ML estimates for materials that may not exist.

Within ML-r2SCAN meta-GGA, the (103) surface of CaCu2Ge2 (space group I4/mmm) is found to have a work function Φ of 4.01 eV.